Properties predicted by machine learning for real and hypothetical materials.

ML-DFT (r2SCAN) gives Cr5Mo5Rh2S16 (P-1) a Poisson ratio of 0.251. ML-DFT (r2SCAN) gives Sr2CuCoN2 (No. 47) a Poisson ratio of 0.272. ML-DFT (r2SCAN) predicts that Ti6O3Se2 (No. 12) has a Poisson ratio of 0.287. ML-r²SCAN+rVV10 gives Cs3RbBi4Se8 (No. 109) a Poisson ratio of 0.268. ML-DFT (r2SCAN) gives ScMo2Al4 (No. 139) a Poisson ratio of 0.231. ML-DFT (r2SCAN) gives Y2LaN3 (No. 71) a Poisson ratio of 0.232. ML-r²SCAN+rVV10 gives magnesium selenide (No. 62) a Poisson ratio of 0.338. ML-DFT (r2SCAN) predicts that Nb4MoSi3 (No. 140) has a Poisson ratio of 0.266. ML-DFT (r2SCAN) gives Mg7SiAg35Ru (No. 35) a Poisson ratio of 0.358. ML-DFT (r2SCAN) predicts that Mg2Al4SbRuPt (No. 166) has a Poisson ratio of 0.317. ML-r²SCAN+rVV10 predicts that Y6TiSb10 (P-1) has a Poisson ratio of 0.260. ML-DFT (r2SCAN) gives Mg4V6Cd6Pd9O40 (No. 2) a Poisson ratio of 0.334. ML-DFT (r2SCAN) gives GaSnO(BO3) (No. 62) a Poisson ratio of 0.249. ML-DFT (r2SCAN) gives Ca2MgZn (P4/mmm) a Poisson ratio of 0.244. ML-DFT (r2SCAN) predicts that mercury(II) metavanadate (No. 12) has a Poisson ratio of 0.282. ML-DFT (r2SCAN) gives BiPd4Sn2 (No. 140) a Poisson ratio of 0.388. ML-DFT (r2SCAN) predicts that TiTaO4 (No. 26) has a Poisson ratio of 0.328. ML-DFT (r2SCAN) predicts that Er48Si16SO7 (No. 113) has a Poisson ratio of 0.239. ML-DFT (r2SCAN) predicts that Pd2IrAu (No. 11) has a Poisson ratio of 0.372. ML-r²SCAN+U predicts that CoTaMoO6 (No. 111) has a Poisson ratio of 0.305. ML-r²SCAN+rVV10 predicts that Ba2Ge3Bi2 (No. 12) has a Poisson ratio of 0.332. ML-DFT (r2SCAN) predicts that Ho4Cr3PdS9 (No. 148) has a Poisson ratio of 0.319. ML-DFT (r2SCAN) predicts that Ho3Co2Ge4Pt11O4 (No. 164) has a Poisson ratio of 0.357. ML-DFT (r2SCAN) predicts that Zr2CoNiGa10 (No. 150) has a Poisson ratio of 0.273. ML-DFT (r2SCAN) predicts that BaHgS2 (R-3m) has a Poisson ratio of 0.403. ML-DFT (r2SCAN) predicts that Pt14CuGe (No. 65) has a Poisson ratio of 0.388. ML-DFT (r2SCAN) gives YCu4Zn (No. 187) a Poisson ratio of 0.325. ML-DFT (r2SCAN) gives BaSrGe2Ru4N2 (P1) a Poisson ratio of 0.288. ML-r²SCAN+rVV10 predicts that SrSnSe2 (No. 166) has a Poisson ratio of 0.261. ML-DFT (r2SCAN) gives Ta2W6CoAl (P4/mmm) a Poisson ratio of 0.294. ML-DFT (r2SCAN) gives ZnTa2Se6 (No. 2) a Poisson ratio of 0.249. ML-r²SCAN+rVV10 gives Bi5H6N2O2S (No. 2) a Poisson ratio of 0.299.